Surrogate-model predictions

Within surrogate r2SCAN+rVV10, TaNi2 (112) [I4/mmm] on top of Cu2ZnGeS4 (110) [I-42m] (remark: this method failed a lab check: work of separation) is found to have a W_sep of 2.42 J/m^2.

Within surrogate r2SCAN+rVV10, Co2FeAl (110) [Fm-3m] on top of CaZrO3 (010) [Pnma] (remark: this method failed a lab check: work of separation) is found to have a W_sep of 1.31 J/m^2.

Within surrogate r2SCAN+rVV10, Im-3m Cs(110) on P-3m1 BaMg2As2(0001) (remark: this method failed a lab check: work of separation) is found to have a W_sep of 0.31 J/m^2.

Within surrogate r2SCAN+rVV10, Ag2F (01-11) [P-3m1] on top of SrGa4 (112) [I4/mmm] is found to have a W_sep of 1.64 J/m^2.

Ag2BaSnS4 (010) [I222] on top of HgF2 (111) [Fm-3m] was studied in surrogate r2SCAN+rVV10, where its W_sep equals 1.1 J/m^2.

Within surrogate r2SCAN+rVV10, K3Bi (0001) [P63/mmc] on top of GaSb (110) [F-43m] is found to have a W_sep of 0.35 J/m^2.

Within surrogate r2SCAN+rVV10, Fm-3m HoAs(100) on P6/mmm TiB2(10-11) is found to have a W_sep of 1.88 J/m^2.

Ta (110) [Im-3m] on top of AuSn4 (110) [Ccce] was studied in surrogate r2SCAN+rVV10, where its W_sep equals 2.87 J/m^2.

Hf2S (0001) [P63/mmc] on top of Ti3Ge (101) [I-4] was studied in surrogate r2SCAN+rVV10, where its W_sep equals 3.47 J/m^2.

Fdd2 Y3Ge5(011) on I4/mcm AgAuF4(100) was studied in surrogate r2SCAN+rVV10 (remark: this method failed a lab check: work of separation), where its W_sep equals 4.17 J/m^2.

Within surrogate r2SCAN+rVV10, Pt2Te3 (0001) [R-3m] on top of PrB6 (111) [Pm-3m] is found to have a W_sep of 0.56 J/m^2.

R-3m PtCoO2(01-12) on R32 Ni3Se2(11-20) was studied in surrogate r2SCAN+rVV10, where its W_sep equals 2.46 J/m^2.